# Learned estimates of DFT results (not calculations)

According to ML-DFT (r2SCAN), Ti3Co on amorphous HfO2 with 7 O/nm² between them (remark: a learned potential made the glass; this method failed a lab check) has an effective metal work function of 3.6 eV.